Machine-learning estimates, not calculations

surrogate r²SCAN+rVV10 predicts that a P6<sub>3</sub>/mmc RhTe(10-10)/C2/c Cu<sub>6</sub>Sn<sub>5</sub>(001) stack has a work per unit area to separate the interface into two free surfaces of 1.26 J/m2.
surrogate r²SCAN+rVV10 predicts that a P6<sub>3</sub>/mmc TiSe(10-10)/P-62m TaN(10-11) stack has a work per unit area to separate the interface into two free surfaces of 1.86 J/m2.
surrogate r²SCAN+rVV10 gives a Pm-3m YAg(111)/Pm-3m TiTc(100) stack a work per unit area to separate the interface into two free surfaces of 3.38 J/m2.
surrogate r²SCAN+rVV10 predicts that a Fm-3m Th(111)/P6<sub>3</sub>/mmc Na<sub>3</sub>As(0001) stack (remark: this method failed a lab check: work of separation) has a work per unit area to separate the interface into two free surfaces of 0.59 J/m2.
surrogate r²SCAN+rVV10 gives an Im-3m K(100)/Pm-3m LaSn<sub>3</sub>(100) stack a work per unit area to separate the interface into two free surfaces of 0.91 J/m2.
surrogate r²SCAN+rVV10 predicts that a cubic Tl2PtCl6(110)/cubic LuN(100) junction has a work per unit area to separate the interface into two free surfaces of 0.65 J/m2.
surrogate r²SCAN+rVV10 gives the Ni(001)/Ni<sub>2</sub>Si(210) interface (remark: this method has passed no lab check, and failed one on pairs that react) a reversible work per unit area to separate the interface into two free surfaces of 4.3 J/m2.
surrogate r²SCAN+rVV10 gives Fm-3m TiC(100) on Pna21 ZnSiN2(100) (remark: this method failed a lab check: work of separation) a work per unit area to separate the interface into two free surfaces of 1.64 J/m2.
surrogate r²SCAN+rVV10 gives a Pm-3m TmTl(110)/Pm-3m Fe<sub>4</sub>N(111) stack a work per unit area to separate the interface into two free surfaces of 3.02 J/m2.
surrogate r²SCAN+rVV10 gives Zr(0001) on B-ended TiB2(0001) (aluminium diboride structure) (remark: this method has passed no lab check, and failed one on pairs that react) a reversible work per unit area to separate the interface into two free surfaces of 7.43 J/m2.
surrogate r²SCAN+rVV10 gives the Al(001)/S-ended Ti<sub>2</sub>SC(0001) interface (remark: this method has passed no lab check, and failed one on pairs that react) a reversible work per unit area to separate the interface into two free surfaces of 1.72 J/m2.
surrogate r²SCAN+rVV10 predicts that the Pb(001)/NbC(110) interface (remark: this method has passed no lab check, and failed one on pairs that react) has a reversible work per unit area to separate the interface into two free surfaces of 1.86 J/m2.
surrogate r²SCAN+rVV10 gives CoAl(110) on MgB-ended MgB2(10−14) (aluminium diboride structure) (remark: this method has passed no lab check, and failed one on pairs that react) a reversible work per unit area to separate the interface into two free surfaces of 2.6 J/m2.
surrogate r²SCAN+rVV10 predicts that a R-3m Al<sub>4</sub>C<sub>3</sub>(0001)/Pm-3m PbTiO<sub>3</sub>(100) stack has a work per unit area to separate the interface into two free surfaces of 1.62 J/m2.
surrogate r²SCAN+rVV10 predicts that a Fm-3m Co(110)/Cmcm CaAg(001) stack has a work per unit area to separate the interface into two free surfaces of 2.33 J/m2.
surrogate r²SCAN+rVV10 gives a P6<sub>3</sub>/mmc MnSb(10-11)/Fm-3m PtSn<sub>2</sub>(111) stack a work per unit area to separate the interface into two free surfaces of 1.36 J/m2.